{"formula": "VAg₂Se₄", "sg": "P4̄2m", "xc": "ML-r²SCAN+rVV10", "C11 [GPa]": 47}
{"formula": "Ga₃Sc₉C₂", "sg": "P3̄m1", "xc": "ML-r²SCAN", "C11 [GPa]": 183}
{"formula": "Cr₂V₄Si₃C₃", "sg": "C2/c", "xc": "ML-r²SCAN", "C11 [GPa]": 346}
{"formula": "Ta4RhNi3", "sg": "P4/mmm", "xc": "ML-r²SCAN", "C11 [GPa]": 297}
{"formula": "Ga₃CuSr₄", "sg": "Pmm2", "xc": "ML-r²SCAN", "C11 [GPa]": 47}
{"formula": "Zn4In6Ni5", "sg": "P312", "xc": "ML-r²SCAN", "C11 [GPa]": 163}
{"formula": "AlGaMgO₄", "sg": "P4₁22", "xc": "ML-r²SCAN+U and HSE06", "C11 [GPa]": 364}
{"formula": "WRu₂O₇", "sg": "Imm2", "xc": "ML-r²SCAN", "C11 [GPa]": 423}